A fitted model's guesses for known or invented materials (not first-principles results).

When Sr0.8Nb0.2O1.3 on top of ML MoS2 is calculated with ML-r2SCAN with hybrid band edges (remark: a learned potential made the glass; this method failed a lab check), the conduction band offset (CBO, barrier for electrons) is 3.26 eV.

When ZrTe2 on top of Si is calculated with ML-r2SCAN with hybrid band edges (remark: a learned potential made the glass; this method failed a lab check), the conduction band offset (CBO, barrier for electrons) is 0.99 eV.

When amorphous Zr0.6La0.4O1.8 on GaN is calculated with ML-r2SCAN with hybrid band edges (remark: a learned potential made the glass; this method failed a lab check), the conduction band offset (CBO, barrier for electrons) is 1.61 eV.

We ran ML-r2SCAN with hybrid band edges on Ti3N4 on top of ML WS2 (remark: a learned potential made the glass; this method failed a lab check) and found that its conduction band offset (CBO, barrier for electrons) is 0.11 eV.

When ScO1.09N0.27 on top of 4H-SiC is calculated with ML-r2SCAN with hybrid band edges (remark: a learned potential made the glass; this method failed a lab check), the conduction band offset (CBO, barrier for electrons) is 0.17 eV.

When Al0.7Y0.3O1.5 on top of ML WSe2 is calculated with ML-r2SCAN with hybrid band edges (remark: a learned potential made the glass; this method failed a lab check), the conduction band offset (CBO, barrier for electrons) is 1.86 eV.

We ran ML-r2SCAN with hybrid band edges on Si0.8Hf0.2O1.71N0.19 on top of GaN (remark: a learned potential made the glass; this method failed a lab check) and found that its conduction band offset (CBO, barrier for electrons) is 3.43 eV.

When Lu0.9Sr0.1O1.45 on top of 4H-SiC is calculated with ML-r2SCAN with hybrid band edges (remark: a learned potential made the glass; this method failed a lab check), the conduction band offset (CBO, barrier for electrons) is -0.11 eV.

We ran ML-r2SCAN with hybrid band edges on Al0.9Ca0.1O1.45 on top of 4H-SiC (remark: a learned potential made the glass; this method failed a lab check) and found that its conduction band offset (CBO, barrier for electrons) is 0.91 eV.

We ran ML-r2SCAN with hybrid band edges on amorphous Si0.8La0.2O1.38N0.35 on monolayer MoS2 (remark: a learned potential made the glass; this method failed a lab check) and found that its conduction band offset (CBO, barrier for electrons) is 2.78 eV.

When Si0.8Al0.2O1.9 on top of Si is calculated with ML-r2SCAN with hybrid band edges (remark: a learned potential made the glass; this method failed a lab check), the conduction band offset (CBO, barrier for electrons) is 2.83 eV.

We ran ML-r2SCAN with hybrid band edges on Hf0.8Sr0.2O1.31N0.33 on top of GaN (remark: a learned potential made the glass; this method failed a lab check) and found that its conduction band offset (CBO, barrier for electrons) is 1.62 eV.

When Ca0.8Lu0.2O1.9 on top of ML MoS2 is calculated with ML-r2SCAN with hybrid band edges (remark: a learned potential made the glass; this method failed a lab check), the conduction band offset (CBO, barrier for electrons) is 3.45 eV.

When Ta0.7Zr0.3O2.35 on top of ML WS2 is calculated with ML-r2SCAN with hybrid band edges (remark: a learned potential made the glass; this method failed a lab check), the conduction band offset (CBO, barrier for electrons) is 0.83 eV.

We ran ML-r2SCAN with hybrid band edges on TixSi1−xO2 (x = 0.6) on top of Si (remark: a learned potential made the glass; this method failed a lab check) and found that its conduction band offset (CBO, barrier for electrons) is 0.71 eV.

When amorphous Ti0.9Si0.1O2 on Ge is calculated with ML-r2SCAN with hybrid band edges (remark: a learned potential made the glass; this method failed a lab check), the conduction band offset (CBO, barrier for electrons) is 1.24 eV.

When amorphous Ti0.8Ta0.2O1.28N0.55 on GaN is calculated with ML-r2SCAN with hybrid band edges (remark: a learned potential made the glass; this method failed a lab check), the conduction band offset (CBO, barrier for electrons) is 0.17 eV.

When Si0.7Al0.3N1.23 on top of 4H-SiC is calculated with ML-r2SCAN with hybrid band edges (remark: a learned potential made the glass; this method failed a lab check), the conduction band offset (CBO, barrier for electrons) is 1.11 eV.

We ran ML-r2SCAN with hybrid band edges on La0.6Al0.4O1.5 on top of ML WSe2 (remark: a learned potential made the glass; this method failed a lab check) and found that its conduction band offset (CBO, barrier for electrons) is 2.76 eV.

When Ho0.9Si0.1O1.55 on top of ML WS2 is calculated with ML-r2SCAN with hybrid band edges (remark: a learned potential made the glass; this method failed a lab check; 4f levels left out), the conduction band offset (CBO, barrier for electrons) is 3.03 eV.

We ran ML-r2SCAN with hybrid band edges on Y0.7Zr0.3O1.65 on top of InGaAs2 (remark: a learned potential made the glass; this method failed a lab check) and found that its conduction band offset (CBO, barrier for electrons) is 2.64 eV.

We ran ML-r2SCAN with hybrid band edges on La0.7Ti0.3O1.41N0.16 on top of ML WSe2 (remark: a learned potential made the glass; this method failed a lab check) and found that its conduction band offset (CBO, barrier for electrons) is 2.62 eV.

We ran ML-r2SCAN with hybrid band edges on Hf0.8Al0.2O1.38N0.35 on top of GaN (remark: a learned potential made the glass; this method failed a lab check) and found that its conduction band offset (CBO, barrier for electrons) is 1.45 eV.

When Si0.8Sc0.2O1.63N0.18 on top of Si is calculated with ML-r2SCAN with hybrid band edges (remark: a learned potential made the glass; this method failed a lab check), the conduction band offset (CBO, barrier for electrons) is 2.48 eV.